Estimated by a model fitted to DFT

Formula  Theory  Ideal work of separation [J/m2]
cubic CoS2(100) deposited on cubic LaCd(100)  ML-estimated r2SCAN+rVV10  5.2